Estimates for ideal, clean interfaces

When the LaZn5(0001)/Cr3C(010) interface is calculated with ML-predicted r2SCAN+rVV10, the ideal work of separation (W_sep) is 4.37 J/m². We ran ML-predicted r2SCAN+rVV10 on the YCu5(10-10)/CoSn2(101) interface and found that its ideal work of separation (W_sep) is 2.29 J/m². We ran ML-predicted r2SCAN+rVV10 on the PrMg(110)/MgI2(01-11) interface (remark: this method failed a lab check: work of separation) and found that its ideal work of separation (W_sep) is 0.68 J/m². When the Cu3AsS4(010)/Cu2CdSiS4(010) interface is calculated with ML-predicted r2SCAN+rVV10, the ideal work of separation (W_sep) is 0.82 J/m². When the ZnAs(010)/ErNiSb(110) interface is calculated with ML-predicted r2SCAN+rVV10, the ideal work of separation (W_sep) is 1.52 J/m². When the Sn(101)/Li(110) interface is calculated with ML-predicted r2SCAN+rVV10, the ideal work of separation (W_sep) is 1.56 J/m². When the Ni3N(10-11)/Xe(110) interface is calculated with ML-predicted r2SCAN+rVV10 (remark: this method failed a lab check: work of separation), the ideal work of separation (W_sep) is 0.34 J/m². We ran ML-predicted r2SCAN+rVV10 on the MoP(10-10)/YVO4(110) interface (remark: this method failed a lab check: work of separation) and found that its ideal work of separation (W_sep) is 0.67 J/m².